These calculated values have been blurred a little, so none is exact.

In the case of Sr on Zr's site next to a vacancy of O in monoclinic ZrO2 (P21/c), the minimum computed energy of the pair at 3.75 Å relative to the pair at its shortest separation (total charge 0) from approximate r²SCAN is 1.17 eV.
Here the formation energy of a vacancy for V_Au-mediated Cu_Au diffusion in Au is given by approximate r²SCAN as about 0.34 eV.
Within the approximate HSE06 approximation, the pair binding energy (positive means attraction) for EF at midgap for an O_N-H_i pair in β-Si3N4 (remark: the host may rearrange around O_N–H_i(0)) takes the value 1.19 eV.
Using approximate r²SCAN, we find that the partition energy ΔE_part (Si0.5Ge0.5 − Ge) for substitutional Te on Ge or Si sites at the Si0.5Ge0.5/Ge(001) interface (1.55×10¹⁴ atoms/cm²) (remark: the alloy is an ordered stand-in) is -0.28 eV.
In the case of a Ge_Y-Si_Y pair in cubic Y2O3 (Ia-3), the trap level Et − Ev (2+/0) from approximate r²SCAN is 2.21 eV.
Based on approximate HSE06, the trap depth Ec − Et (-/2-) for a B_Mg-Na_Mg pair in MgO is estimated at about 0.63 eV.
With exchange and correlation described by approximate r²SCAN, the segregation energy from bulk Si0.25Ge0.75 for P in place of Ge or Si at the interface of Ge on Si0.25Ge0.75(001) (0.79×10¹⁴ per cm²) (remark: the alloy is an ordered stand-in) is about 0.0 eV.
Checked the approximate r²SCAN E_rel (substitutional, Si atomic layer 3, main interface site = 0) for an interfacial B_Ge or B_Si defect in the Si0.5Ge0.5/Si(110) heterostructure (1.19×10¹⁴ atoms/cm²) (remark: the alloy is an ordered stand-in) and got about 0.19 eV.
In this work, the segregation energy from bulk Al0.5Ga0.5As for Mn_Al or Mn_Ga at the Al0.5Ga0.5As/GaAs(001) interface (1.56×10¹⁴ atoms/cm²) at the approximate HSE06 level is -0.06 eV.
Method: approximate r2SCAN+rVV10 with HSE06 band edges; property: valence band lineup (film measured from the substrate); structure: PtS2(0001) (P-3m1)/BaAu2O4(100) (I41/a); value: 1.11 eV.
In the approximate HSE06 description of a Sr_La-V_La pair in A-La2O3 (remark: the host may rearrange around Sr_La–v_La(0)), the metastable trap depth Ec − Et (0/-) is about 3.71 eV.
The approximate HSE06 number for the segregation energy from bulk GaAs of the In0.25Ga0.75As/GaAs(001) heterostructure with an interfacial As atom replaced by Sb (1.56×10¹⁴ atoms/cm²) is about 0.00 eV.
Property: barrier to long-range migration in three dimensions; system: zinc interstitial migration in anatase TiO2 (I41/amd, charge state +2); approximate HSE06 value: about 0.37 eV.
Evaluating the trap level Et − Ev (2+/+) for a Zn_Al-V_Al pair in α-Al2O3 (R-3c) (remark: Zn_Al–v_Al(+2) can rearrange into a lower defect; Zn_Al–v_Al(+1) can rearrange into a lower defect; Zn_Al–v_Al can rearrange into a lower defect) with approximate r²SCAN gives about -0.16 eV.
Result for the Se-on-Si defect in atomic layer 3 (site 4, next to 4 Si atoms) of the Si/amorphous Ti0.50Si0.50 junction, sample 14, approximate r2SCAN (VASP, relaxed) level, change in electron barrier height (ΔΦB,n): -0.1 eV.
